## a-BCNH (atomic ratio B:C:N:H = 30:23:26:21, density 2.396 g/cm³)
ML-r2SCAN+rVV10 results
remark: a learned potential made the glass
Young's modulus: 262 GPa

## SiGe–amorphous Si0.6Hf0.4O1.71N0.19 interface
ML-r2SCAN with hybrid band edges results
remark: a learned potential made the glass; this method failed a lab check
electron barrier: 2.59 eV

## Ge2B2O7 (C2/c), at a temperature of 300 K
ML-r2SCAN+U results
isotopically pure lattice thermal conductivity: 7.5 W/(m K)

## LaAu11Zn (C2/m)
ML-DFT (r2SCAN) results
shear modulus: 20.4 GPa

## Mg2V2O7 (C2/m), (001) surface, from the bulk band edges
ML-DFT (r2SCAN) results
ionization potential: 8.26 eV

## amorphous SiO2/HfO2 stack with an oxide layer whose cations are 75% yttrium and 25% promethium
ML-DFT (r2SCAN) results
remark: a learned potential made the glass; this method failed a lab check; the HfO2 is largely crystalline
threshold shift: -0.435 V

## Pt(001) on Al-ended Ti2AlN(0001) (211 MAX structure)
ML-r2SCAN+rVV10 results
remark: this method failed a lab check
work of separation: 5.35 J/m²

## PtPd2V (P4/mmm)
ML-DFT (r2SCAN) results
shear modulus: 88 GPa

## amorphous Al29Ge22Te49
ML-r2SCAN+rVV10 results
remark: a learned potential made the glass
Young's modulus: 36.3 GPa

## Rb2BaAu4 (I-42d), (103) surface
ML-DFT (r2SCAN) results
surface energy: 0.26 J/m2

## CdK4GeAs2Se10 (I-4)
ML-r2SCAN+rVV10 results
estimated band gap: 1.60 eV

## Pnma Co2Si(100) on Pnma LaLuO3(111)
ML-r2SCAN+rVV10 with HSE06 band edges results
remark: this method failed a lab check
electron barrier: 3.25 eV

## interface of InGaAs (12.5% In) with In0.3125Al0.6875As0.4375P0.5625, (001) orientation, at the in-plane lattice constant of GaAs
ML-HSE06 with spin–orbit coupling results
remark: this method failed a lab check
hole barrier from the first layer into the second: 0.65 eV

## LaYO3/BiIn0.5Y0.5O3 on BaSnO3(001)
an ML model of a dielectric-dependent hybrid with spin–orbit coupling results
remark: this method failed a lab check
electron barrier from the first layer into the second: -2.31 eV

## Au2Pt2Mg7 (I4/mmm), (001) facet
ML-DFT (LDA) results
surface energy: 0.96 J/m2

## C16H14F2N2O2 (P-1)
ML-r2SCAN+rVV10 results
hole mass: 7.9 m_e

## a-Mg0.56Al0.23Ta0.21O1.43
an ML model of a learned potential results
density: 4.62 g/cm³

## a-Te0.57S0.35As0.08
ML-r2SCAN+rVV10 results
remark: a learned potential made the glass
Young's modulus: 17.4 GPa

## Sb5P6O24 (P1)
ML-hybrid DFT (HSE06) results
electronic permittivity: 3.19

## RuTaAs (F-43m), chromium at the arsenic position
ML-r2SCAN with HSE06 band edges results
remark: further charges may be stable
transition level above valence band (+1/0): 0.38 eV

## PdHf44B90 (Cmmm)
ML-DFT (r2SCAN) results
formation energy: -0.97 eV/atom

## RhBaBN (P4/nmm)
ML-DFT (r2SCAN) results
plasma frequency: 4.30 eV

## GaCd2AsS2 (P3m1)
ML-r2SCAN+rVV10 results
estimated band gap: 0.88 eV

## Al2SiO5 (Pnma), Ti on Al's site
ML-r2SCAN with HSE06 band edges results
remark: further charges may be stable
transition level above valence band (+1/0): 4.09 eV

## MnFeGe2O6 (P-1)
ML-DFT (r2SCAN) results
formation energy: -1.78 eV/atom

## YSi2 (Cmcm), neutral Si vacancy, Si-rich
ML-DFT (r2SCAN) results
formation energy: 0.53 eV

## V4Nb3 (Cmcm)
ML-DFT (r2SCAN) results
estimated band gap: 0.00 eV

## a-Te0.36Ge0.33Se0.31
ML-r2SCAN with HSE06's shift results
remark: a learned potential made the glass; this method failed a lab check
estimated Tauc gap: 0.81 eV

## crystalline ScLaN2 on amorphous HfO2 with 7 O/nm² between them
ML-DFT (r2SCAN) results
remark: a learned potential made the glass
unrelaxed work of separation: 3.30 J/m²

## Fr6Te2S (I4/mmm)
ML-r2SCAN and r2SCAN+rVV10 results
static dielectric constant: 9.0

## BeAg2SiS4 (Pc), (010) facet
an ML model of the study of adsorption in HSE06 (starting from r2SCAN's structures) results
adsorption energy of S by HSE06: 0.95 eV

## BiAgMg3 (P2_1/m)
ML-DFT (r2SCAN) results
estimated band gap: 0.00 eV